Rough figures, taken from calculations and perturbed at random.

With the approximate HSE06 + SOC functional, the ΔEv (Cd₀.₀₆₂₅Mg₀.₉₃₇₅Te relative to CdTe) for Mg₀.₉₃₇₅Cd₀.₀₆₂₅Te/CdTe grown on CdTe(001) works out to -0.7 eV.
Modelling Ge/Si₀.₃₁₂₅Ge₀.₅₆₂₅Sn₀.₁₂₅ grown on Ge(001) with approximate HSE06 + SOC, one finds that the ΔEv (Ge relative to Si₀.₃₁₂₅Ge₀.₅₆₂₅Sn₀.₁₂₅) is about 0.19 eV.
For KTaO₃/SrTiO₃ grown on Ca₀.₅Pb₀.₅TiO₃(001), we find the approximate dielectric-dependent hybrid + SOC ΔEv (KTaO₃ relative to SrTiO₃) to be -0.60 eV.
Here the ΔEv (In₀.₅₆₂₅Al₀.₄₃₇₅As₀.₃₇₅Sb₀.₆₂₅ relative to In₀.₈₇₅Al₀.₁₂₅As₀.₅Sb₀.₅) for In₀.₅₆₂₅Al₀.₄₃₇₅As₀.₃₇₅Sb₀.₆₂₅/In₀.₈₇₅Al₀.₁₂₅As₀.₅Sb₀.₅ grown on GaSb(001) is given by approximate HSE06 + SOC as -0.14 eV.
Property: ΔEv (Si₀.₀₆₂₅Ge₀.₉₃₇₅ relative to In₀.₃₇₅Ga₀.₆₂₅P); system: Ge₀.₉₃₇₅Si₀.₀₆₂₅/Ga₀.₆₂₅In₀.₃₇₅P grown on AlAs₀.₅P₀.₅(110); approximate HSE06 + SOC value: 0.75 eV.
The approximate dielectric-dependent hybrid + SOC data give the ΔEv (SrTiO₃ relative to Ca₀.₅Pb₀.₅Hf₀.₅Ge₀.₅O₃) for SrTiO₃/Ca₀.₅Pb₀.₅Hf₀.₅Ge₀.₅O₃ grown on SrTiO₃(001) as about -0.73 eV.
